Estimates, from a fitted model

# ML-estimated work function [electron volts]; ML-estimated thermal conductivity κ [W/(m K)]; ML-estimated highest phonon frequency [cm⁻¹]; ML-estimated Debye temperature [K]
Ba0.56Mg0.44B6: 3.41 17 1150 901
Pt0.98Fe0.02: 5.76 50 197 240
Rh12V: 5.07 63 254 462
Co0.85P0.15: 4.62 15 392 429
In0.8Ni0.2TaO4: 5.32 3.8 865 439
SnH5CCl3N2: 5.00 1.1 3040 200
cerium monoxide: 2.28 15 271 386
Fe3O: 4.11 10 485 329
Dy2Ta: 3.34 10 145 188
YB5.481O0.609: 4.53 29 1226 828
Pd4Sb3: 4.69 13 201 209
La0.47Sr0.53B6: 2.63 39 1132 849
AgBaFSe: 4.59 1.2 253 229
Br6Nd: 5.28 0.56 260 120
Sc2CuO4: 5.28 7.1 674 520
Mo2O: 4.41 18 488 398
NaOSr3: 2.64 15 198 188
BaClCoS: 3.62 1.5 327 254
B6Zr: 5.22 47 1238 746
Ce0.9La0.1: 2.86 7.8 182 133
Ti0.85Nb0.15C0.96: 4.22 36 693 879
BSb2Cl10O18F12: 6.01 1.1 1396 178
CoEuGe: 2.78 4.6 254 233
TlBi0.5Sb0.5Te2: 4.75 0.80 114 158